{"compound": "Pt (001) in contact with molybdenum disilicide-type WSi2 (110)", "method": "ML-r2SCAN+rVV10", "remark": "this method failed a lab check", "ideal work of separation [J m-2]": 5.00}
{"compound": "film of rhombohedral Sb (0001) on monoclinic Al2Ge2O7 (100)", "method": "ML-r2SCAN+rVV10 with HSE06 band edges", "remark": "this method failed a lab check", "E_c − E_F at the interface [eV]": 1.35}
{"compound": "SrMgZn", "space_group": "P4/nmm", "system": "neutral point defect V_Sr, in the strontium-rich limit", "method": "ML-r2SCAN meta-GGA", "defect formation enthalpy ΔH_f [eV]": 1.87}
{"compound": "amorphous HfO2 with a Cu3Ta overlayer", "method": "ML-r2SCAN meta-GGA", "remark": "a learned potential made the glass; this method failed a lab check", "EWF [eV]": 3.92}
{"compound": "Ti7SiSb8", "space_group": "Fm-3m", "system": "one silicon and one titanium atom with their lattice sites swapped, charge: 0", "method": "ML-r2SCAN meta-GGA", "E_f (close antisite pair) [eV]": 2.22}
{"compound": "orthorhombic MgSiN2 (100) deposited on scheelite-type CaWO4 (101)", "method": "ML-r2SCAN+rVV10", "remark": "this method failed a lab check", "ideal work of separation [J m-2]": 1.28}
{"compound": "Li2CdZn3Ga2S8", "space_group": "P1", "method": "ML-r2SCANh", "formation energy [eV per atom]": -1.09}
{"compound": "AlAs0.4375Sb0.5625/In0.0625Ga0.9375As on In0.5Ga0.5P(001)", "method": "ML-HSE06 + spin-orbit coupling", "remark": "this method failed a lab check", "conduction-band edge of In0.0625Ga0.9375As above that of AlAs0.4375Sb0.5625 [eV]": -0.14}